These calculated values have been blurred a little, so none is exact

* monoclinic HfO2 (P21/c), Mg on Hf's site next to N on O's site: approximate HSE06 binding energy (positive if they attract) (Mg_Hf(-2) + N_O(-1) → Mg_Hf–N_O(-3)) -1.12 eV